Machine-learning estimates, not calculations

Compound  Theory  Remark  Result
ScAlN2(110) [wurtzite (10-10)] grown on RbSmSe2(10-11)  ML-estimated r²SCAN+rVV10  -  work of separation (WoS) 0.82 J/m²
I4/mcm Ni2B(101) on I41md NbP(001)  ML-estimated r²SCAN+rVV10  -  work of separation (WoS) 4.91 J/m²
strontium(0001) grown on trinickel phosphide (101)  ML-estimated r²SCAN+rVV10  -  work of separation (WoS) 2.2 J/m²
Ti5Te4(110) grown on Cu2CdSnTe4(101)  ML-estimated r²SCAN+rVV10  this method failed a lab check: work of separation  work of separation (WoS) 0.83 J/m²
P63/mmc Mg(10-11) on R3c ZnSnO3(11-20)  ML-estimated r²SCAN+rVV10  this method failed a lab check: work of separation  work of separation (WoS) 2.71 J/m²
strontium(10-10) grown on LuPd(100)  ML-estimated r²SCAN+rVV10  -  work of separation (WoS) 2.05 J/m²
Fd-3m NdPt2(110) on F-43m ZnS(100)  ML-estimated r²SCAN+rVV10  this method failed a lab check: work of separation  work of separation (WoS) 1.88 J/m²
I-42d AgGaSe2(101) on R-3m CsICl2(10-11)  ML-estimated r²SCAN+rVV10  -  work of separation (WoS) 0.49 J/m²
TiAl(101) on BaSO4(100) (baryte structure)  ML-estimated r²SCAN+rVV10  this method failed a lab check: a work of adhesion's change between two substrates  interfacial cleavage energy 0.85 J/m²
potassium chloride (100) grown on copper gallium oxide (11-20)  ML-estimated r²SCAN+rVV10  -  work of separation (WoS) 0.44 J/m²
tantalum nitride (10-10) (P-62m) grown on Zr3Te(110)  ML-estimated r²SCAN+rVV10  -  work of separation (WoS) 4.79 J/m²
yttrium orthoaluminate (100) grown on Sr3BiN(110)  ML-estimated r²SCAN+rVV10  -  work of separation (WoS) 1.09 J/m²